Surrogate-model predictions

[ML-r2SCAN+rVV10] SrSn(010)/SrPd5(11-21): W_sep = 2.18 J m-2
[ML-r2SCAN+rVV10] TaAs(001)/Nb3Sn(110): W_sep = 4.73 J m-2
[ML-r2SCAN+rVV10] Pd7Se2(100)/ZnO(10-10) (remark: this method failed a lab check: work of separation): W_sep = 1.38 J m-2
[ML-r2SCAN+rVV10] SrAg5(0001)/TiSb2(110): W_sep = 1.92 J m-2
[ML-r2SCAN+rVV10] NiSi(011)/Cu3Al(100): W_sep = 2.83 J m-2
[ML-r2SCAN+rVV10] NbRuSb(100)/SiSe2(010): W_sep = 1.6 J m-2
[ML-r2SCAN+rVV10] I4/mmm WSi2(001) on P-3m1 SrMg2Sb2(0001) (remark: this method failed a lab check: work of separation): W_sep = 1.26 J m-2
[ML-r2SCAN+rVV10] V3Sn(100)/Cu6Sn5(100): W_sep = 2.93 J m-2
[ML-r2SCAN+rVV10] Ni2In3(01-11)/BaPdS2(010) (remark: this method failed a lab check: work of separation): W_sep = 0.92 J m-2
[ML-r2SCAN+rVV10] Pr2O2Te(101)/Bi2O2Te(101): W_sep = 1.29 J m-2
[ML-r2SCAN+rVV10] RuAl(110)/SnO2-terminated BaSnO3(001) (remark: this method failed a lab check: a work of adhesion's change between two substrates): W_sep = 2.18 J m-2
[ML-r2SCAN+rVV10] P4/nmm TaMoN(001) on P3121 IrGe4(10-10): W_sep = 1.45 J m-2
[ML-r2SCAN+rVV10] Bi(0001)/Pt3Ge2(100): W_sep = 1.39 J m-2
[ML-r2SCAN+rVV10] Pt2Ge(11-21)/Ca2SnO4(010) (remark: this method failed a lab check: work of separation): W_sep = 1.76 J m-2
[ML-r2SCAN+rVV10] NaCl(110)/CuAlSe2(101): W_sep = 0.44 J m-2
[ML-r2SCAN+rVV10] VB(010)/Be(0001): W_sep = 4.67 J m-2
[ML-r2SCAN+rVV10] TiAl3(101)/BaGeO3(001) (remark: this method failed a lab check: work of separation): W_sep = 1.37 J m-2
[ML-r2SCAN+rVV10] AlGaN2(010) [wurtzite (10-10)]/Ca2Sn(001): W_sep = 1.69 J m-2
[ML-r2SCAN+rVV10] Au(111)/TiAl(001): W_sep = 4.03 J m-2
[ML-r2SCAN+rVV10] VTc(111)/cubic GeTe(111) (remark: this method failed a lab check: work of separation): W_sep = 3.33 J m-2
[ML-r2SCAN+rVV10] Fe(100)/Na4OI2(001) (remark: this method failed a lab check: work of separation): W_sep = 0.36 J m-2
[ML-r2SCAN+rVV10] IrGe4(10-11)/VTc(110): W_sep = 3.49 J m-2
[ML-r2SCAN+rVV10] LaGa2(0001)/CaWO4(001) (remark: this method failed a lab check: work of separation): W_sep = 1.4 J m-2
[ML-r2SCAN+rVV10] Ta2N(0001)/ZrMo2(111): W_sep = 6.7 J m-2